Estimated by a model fitted to DFT

ML-HSE06 gives B on La's site next to a vacancy of La in hexagonal La2O3 (P-3m1) a complex binding energy for total charge -5 of -0.25 eV.
estimated HSE06 gives Li on Si's site next to Sc on Si's site in 4H-SiC a pair binding energy (Li_Si(-1) + Sc_Si(-1) → Li_Si–Sc_Si(-2)) of -0.21 eV.